None of the values below was calculated or measured; each is a machine-learned estimate of what the named method would yield. Some random noise has been added.

If you need the segregation energy (energy change on moving the dopant from inside the semiconductor to its most stable interface site) for Ta at an interstitial site placed at the Zr2Si-on-Ge(111) interface (remark: an idealized interface), ML-r2SCAN gives -3.3 eV.
[ML-r2SCAN] The best-site segregation energy (interface minus semiconductor interior) for the Nb interstitial at the junction of Pd (fcc) and Si(110) (remark: an idealized interface) is -2.4 eV.
What does ML-r2SCAN give for the segregation energy per dopant atom of a substitutional N atom at the plane of contact between PtGe (MnP type) and Si(001) (remark: an idealized interface)? -2.4 eV.
For the dopant segregation energy (best interface site relative to the semiconductor interior, negative if the interface is preferred) for the Pd interstitial located at the Si(111)/Bi boundary (remark: an idealized interface), the ML-r2SCAN value is -0.5 eV.
Method: ML-r2SCAN; property: best-site segregation energy; structure: amorphous Zr0.8Sc0.2O1.9 on Ge(001) with a single vanadium interstitial at the interface (remark: an idealized interface; a learned potential made the glass); value: about -2.8 eV.
In this work, the interface segregation energy (lowest-energy interface site minus semiconductor bulk site) for Pd at an interstitial site at an interface site in the amorphous Si0.9Ge0.1O2/Si(001) stack (remark: an idealized interface; a learned potential made the glass) at the ML-r2SCAN level is -0.8 eV.
If you need the segregation energy (energy change on moving the dopant from inside the semiconductor to its most stable interface site) for the Yb/SiGe(001) heterointerface hosting a single W interstitial (remark: an idealized interface), ML-r2SCAN gives about -2.35 eV.
If you need the minimum segregation energy (interface minus semiconductor interior, at the most favourable site) for interstitial Co at the plane of contact between EuSi2 and SiGe(001) (remark: an idealized interface), ML-r2SCAN gives -2.0 eV.
The ML-r2SCAN segregation energy per dopant atom for Sn on the Si sublattice in the interfacial region of ScIn3/SiGe(001) (remark: an idealized interface) is -0.07 eV.
For the segregation energy for one Na atom in an interstitial position at the interface of Si(001) with an overlayer of Zn (hcp) (remark: an idealized interface), the ML-r2SCAN value is -2.3 eV.
If ML-r2SCAN is used for a single Fe interstitial at an interface site in the W/Si(110) stack (remark: an idealized interface), the resulting solute segregation energy (energy with the dopant at its preferred interface site less that with it in the semiconductor) is about -2.3 eV.
Going by ML-r2SCAN, the interfacial dopant segregation energy for In occupying one Si site at the interface of Hf3Si2 on Si(111) (remark: an idealized interface) should be -1.0 eV.
Going by ML-r2SCAN, the dopant segregation energy (best interface site relative to the semiconductor interior, negative if the interface is preferred) for one Ru atom in an interstitial position at the junction of Zr3Si2 and Ge(111) (remark: an idealized interface) should be -2.8 eV.
